Sc2O2Se (P-3m1) by ML-r²SCAN => estimated direct gap E_g^dir 2.1 eV
Pd3Fe8O14(OH)2 (Cm) by ML-r2SCAN+U => largest site-resolved magnetic moment 4 μ_B
Al8Te9O3 (P-1) by ML-HSE => estimated smallest same-k valence-to-conduction gap with SOC 2.1 eV
Tl(NH3)F3 (Aem2) by ML-r2SCAN+rVV10 => hole mass parallel to the c-axis 1.4 m_e
Ba4LaZn2Bi4B6Ru6 (P3m1) by ML-r²SCAN => spectral position of the reflectivity minimum 542 nm
Ba2CaIn15P9 (Cmcm) by ML-r²SCAN => R(450 nm) 49 %
Mg4Cd2Ge6As9P3 (C2), (100) surface, from the bulk band edges by ML-r2SCAN+rVV10 => electron affinity 4.1 eV
Cs2ReH9 (P-62m) by ML-r2SCAN shifted to the HSE06 gap with spin–orbit coupling => estimated absorption onset energy minus bandgap 0.09 eV
Nd3CoAlSe7 (P63) by ML-r²SCAN => gap to the next-higher conduction band in the same spin channel 0.3 eV
Sc2ZrFePd2In3 (Amm2) by ML-r²SCAN => elastic stiffness constant C13 84 GPa
Sc6Si2AsSe3 (C2/m) by ML-r²SCAN => volume-normalized absorption cross section of a small nanosphere in water (400–700 nm) 16 μm²/μm³
RbY(TeO3)Cl2 (P-1), (011) surface, from the bulk band edges by ML-r²SCAN => electron affinity 2.6 eV
B10O9N4 (P-62m), (10-10) surface, from the bulk band edges by ML-r²SCAN => electron affinity 2.5 eV
HfZr7Si7SnIr4 (Cm) by ML-r²SCAN => K/μ 1.9
BaSrCa2Ir (P4/mmm) by ML-r²SCAN => ν 0.26
RbH2PS3Se (Cm) by ML-r2SCAN shifted to the HSE06 gap => estimated absorption onset energy minus bandgap 0.23 eV
ZrNi2Ir (P4/mmm) by ML-r²SCAN => Im ε_inter at ħω = 5 eV 10
BaSrLaBi4Pt5 (P21/m) by ML-r2SCAN+rVV10 => universal elastic anisotropy (A_U) 0.7
Nb8FeRh23 (P4/mmm) by ML-r²SCAN => R(633 nm) 64 %
amorphous Ga31.2Zn11O57.8 by ML-r2SCAN+rVV10 (remark: a learned potential made the glass) => average bond distance 1.91 Å
Sc2ZrAl5 (I4/mmm) by ML-r²SCAN => unscreened free-carrier plasma energy ħω_p 3.8 eV
Li4BaN2 (Immm) by ML-r²SCAN => magnetic moment per atom 0.00 μB/atom
SrMg2Sb2 (P-3m1) by ML-HSE => refr. index 2.9
PdPtCuSn (I-4m2) by ML-r²SCAN => localized surface plasmon resonance quality factor −ε_1/ε_2 at 633 nm 0.3
H33C25BrN4 (C2/m) by ML-r2SCAN+rVV10 shifted to the HSE06 gap => birefringence at a wavelength of 589 nm 0.17
SrMgAg2Al (I-4m2) by ML-r²SCAN => elastic stiffness constant C11 67 GPa
BeGa2SnAs4 (I-42m) by ML-r²SCAN => m_dh* 0.8 m_e
LaIrIn2 (Cmcm) by ML-r²SCAN => bulk modulus 90 GPa
ScZnSnGe (Pmmm) by ML-r²SCAN => elastic modulus (E) 67 GPa
Fe2In (P63/mmc) by ML-r²SCAN => smallest intraband plasma frequency 4.7 eV
Li9Ca2Zn2Rh3 (Cmme) by ML-r²SCAN => worst-axis resistivity scaling figure of merit ρ_0 × λ 30 ×10⁻¹⁶ Ω m²
Sr2Zn2GaAsPt2 (R3m) by ML-r²SCAN => visible light transmittance of a 10 nm film 39 %